Values estimated by a neural network (not first-principles results)

ML-HSE06 hybrid DFT gives Ca2MgCuTe2S2 (I-4) an estimated bandgap of 0.00 eV.
ML-HSE06 hybrid DFT gives VRh2Pt (Ama2) an estimated bandgap of 0.00 eV.
ML-HSE06 hybrid DFT gives Sn4Se3S (Pm) an estimated bandgap of 1.00 eV.
ML-HSE06 hybrid DFT predicts that Cs2K3PuO6 (C2/m) has an estimated bandgap of 3.53 eV.
ML-HSE06 hybrid DFT predicts that C14H9F3N3 (P-1) has an estimated bandgap of 3.00 eV.
ML-HSE06 hybrid DFT predicts that potassium iron nickel fluoride (K2Fe3Ni9F26) (P4_2/mnm) has an estimated bandgap of 3.40 eV.
ML-HSE06 hybrid DFT predicts that C10H24Cl2GeN2 (I4mm) has an estimated bandgap of 5.15 eV.
ML-HSE06+D3 gives Cd5Cu(OH)S5Cl (P21/m) an estimated bandgap of 1.73 eV.
ML-HSE06 hybrid DFT gives lithium thallium rhodium fluoride (LiTl2Rh3F12) (R-3m) an estimated bandgap of 3.20 eV.
ML-HSE06 hybrid DFT predicts that potassium rubidium sulfide (KRbS) (P6_3/mmc) has an estimated bandgap of 3.29 eV.
ML-HSE06 hybrid DFT predicts that gallium palladium hydride (Ga2PdH2) (I4/mmm) has an estimated bandgap of 0.00 eV.
ML-HSE06 hybrid DFT gives sodium copper hafnium selenide (NaCuHfSe3) (Pnma) an estimated bandgap of 1.16 eV.
ML-HSE06 hybrid DFT gives C16H16Cl2InBrO3 (P-1) an estimated bandgap of 3.99 eV.
ML-HSE06 hybrid DFT predicts that CaCuMgF7 (P21/c) has an estimated bandgap of 3.75 eV.
ML-evGW0 predicts that lithium beryllium iodide (Li2BeI4) (Pnma) has an estimated bandgap of 6.37 eV.
ML-HSEsol predicts that BaAu16Fe16Se16S15 (P2) has an estimated bandgap of 1.43 eV.
ML-HSE06 hybrid DFT gives Rb2NaInBi2 intermetallic (P2_1/c) an estimated bandgap of 0.46 eV.
ML-HSE06 hybrid DFT predicts that Pd2RhSe4 (Pm-3m) has an estimated bandgap of 0.00 eV.
ML-HSE06 hybrid DFT predicts that titanium molybdenum sulfide (TiMo2S4) (C2/c) has an estimated bandgap of 0.72 eV.
ML-HSE06 hybrid DFT predicts that C14H16Lu2F6N6O8Se2 (C2/m) has an estimated bandgap of 3.45 eV.
ML-HSE06 hybrid DFT gives MgH13C20N3 (Amm2) an estimated bandgap of 1.86 eV.
ML-HSE06 hybrid DFT predicts that ZnAl2TiAs4 (P2221) has an estimated bandgap of 1.29 eV.
ML-HSE06 hybrid DFT predicts that Fe6SiBi4As2 (R3m) has an estimated bandgap of 0.00 eV.
ML-DD-r2SCANH with spin-orbit coupling gives Sc2CrO6 (C2/c) an estimated bandgap of 3.63 eV.
ML-HSE06 hybrid DFT gives lanthanum copper zinc phosphide (LaCuZnP2) (P3m1) an estimated bandgap of 0.53 eV.
ML-HSE06 hybrid DFT predicts that C18H14F4I2N2S2 (P-1) has an estimated bandgap of 3.58 eV.
ML-HSE06 hybrid DFT gives AgPGa (Pnma) an estimated bandgap of 0.15 eV.
ML-HSE06 hybrid DFT gives ZrO(NO3)2 (Pna2_1) an estimated bandgap of 5.03 eV.
ML-HSE06 hybrid DFT gives zinc vanadium sulfide (Zn2VS4) (C2/m) an estimated bandgap of 0.84 eV.
ML-HSE06 hybrid DFT predicts that barium vanadium selenide (Ba3V2Se8) (R-3m) has an estimated bandgap of 1.51 eV.
ML-HSE06 hybrid DFT gives Ba2MgMn2FeO8 (Pm) an estimated bandgap of 2.22 eV.
ML-HSE06 hybrid DFT predicts that RbSnCl2F (P2_1/m) has an estimated bandgap of 4.10 eV.